ML-r²SCAN+rVV10 predicts that Ge2SeS (R3m) has a zero-point energy of 28.9 meV atom⁻¹. ML-r2SCAN meta-GGA predicts that Sc$_4$GeSe$_3$ (Cmmm, No. 65) has a zero-point energy of 32.1 meV atom⁻¹. ML-r²SCAN+rVV10 predicts that Ba2BiAlS5 (Cmc21) has a zero-point energy of 33.9 meV atom⁻¹. ML-r²SCAN+rVV10 predicts that Bi$_4$MgTe$_7$ (P$\bar{3}$m1, No. 164) has a zero-point energy of 17.0 meV atom⁻¹. ML-r2SCAN meta-GGA gives AcVO$_4$ (I4$_1$/a, No. 88) a zero-point energy of 66.9 meV atom⁻¹. ML-r²SCAN+rVV10 gives monoclinic AuCs₃Te (P2₁/m) a zero-point energy of 12.1 meV atom⁻¹. ML-r²SCAN+rVV10 predicts that NaVO$_2$(IO$_3$)$_2$·H$_2$O (P2$_1$, No. 4) has a zero-point energy of 100 meV atom⁻¹. ML-r²SCAN+U predicts that V$_2$CrPI$_2$O$_{15}$ (R32, No. 155) has a zero-point energy of 81 meV atom⁻¹. ML-r2SCAN meta-GGA gives BaHfSi3O9 (P-6c2) a zero-point energy of 88 meV atom⁻¹. ML-r2SCAN meta-GGA gives MoSr$_7$ (Fm$\bar{3}$m, No. 225) a zero-point energy of 14.6 meV atom⁻¹. ML-r2SCAN meta-GGA gives Ra$_2$InPaO$_6$ (Fm$\bar{3}$m, No. 225) a zero-point energy of 46.2 meV atom⁻¹. ML-r2SCAN meta-GGA predicts that Na2PdF4 (P4/ncc) has a zero-point energy of 45.4 meV atom⁻¹. ML-r2SCAN meta-GGA gives Ba$_2$CdWN$_4$ (Fddd, No. 70) a zero-point energy of 53.4 meV atom⁻¹. ML-r2SCAN meta-GGA predicts that Mg$_2$TeS (P$\bar{4}$m2, No. 115) has a zero-point energy of 36.8 meV atom⁻¹. ML-r²SCAN+U predicts that Na$_4$Ni$_2$O$_5$ (Fddd, No. 70) has a zero-point energy of 60.8 meV atom⁻¹. ML-r²SCAN+U+rVV10 predicts that BaHgBr4 (P-3m1) has a zero-point energy of 15.7 meV atom⁻¹. ML-r2SCAN meta-GGA predicts that KCd$_2$Zn$_2$P$_3$ (R$\bar{3}$m, No. 166) has a zero-point energy of 30.4 meV atom⁻¹. ML-r2SCAN meta-GGA predicts that Nd$_2$Ti$_2$O$_5$Se$_2$ (I4/mmm, No. 139) has a zero-point energy of 52.5 meV atom⁻¹. ML-r²SCAN+U gives SrAlO3 (P-1) a zero-point energy of 72.0 meV atom⁻¹. ML-r2SCAN meta-GGA gives NaLiYTmZr$_2$Se$_8$ (P$\bar{3}$m1, No. 164) a zero-point energy of 26.9 meV atom⁻¹. ML-r2SCAN meta-GGA gives Y$_4$CrSi$_3$ (I4/mcm, No. 140) a zero-point energy of 33.6 meV atom⁻¹. ML-r2SCAN meta-GGA gives Na$_3$Zn$_2$Bi$_3$O$_9$ (I$\bar{4}$3m, No. 217) a zero-point energy of 49.5 meV atom⁻¹. ML-r2SCAN meta-GGA gives CASN (CaAlSiN$_3$) (P2$_1$, No. 4) a zero-point energy of 92 meV atom⁻¹. ML-r2SCAN meta-GGA gives K$_2$Sr$_2$Si$_2$O$_7$ (P$\bar{3}$1m, No. 162) a zero-point energy of 69.3 meV atom⁻¹. ML-r²SCAN+rVV10 predicts that K$_6$NbTlAs$_4$ (Pnma, No. 62) has a zero-point energy of 21.6 meV atom⁻¹. ML-r2SCAN meta-GGA gives potassium perchlorate (KClO$_4$) (I4/m, No. 87) a zero-point energy of 83 meV atom⁻¹. ML-r2SCAN meta-GGA gives W3Ga (I-4) a zero-point energy of 30.4 meV atom⁻¹. ML-r²SCAN+rVV10 predicts that beta-hafnium nitride iodide has a zero-point energy of 48.3 meV atom⁻¹. ML-r2SCAN meta-GGA predicts that Mg$_2$Pt$_3$O$_8$ (C2/m, No. 12) has a zero-point energy of 74.7 meV atom⁻¹. ML-r2SCAN meta-GGA predicts that Lu5Si4 (P21/c) has a zero-point energy of 32.0 meV atom⁻¹. ML-r2SCAN meta-GGA predicts that ZnAl2SiN4 (Pnma) has a zero-point energy of 96 meV atom⁻¹. ML-r²SCAN+rVV10 gives Rb$_4$MgBr$_6$ (R$\bar{3}$c, No. 167) a zero-point energy of 17.5 meV atom⁻¹.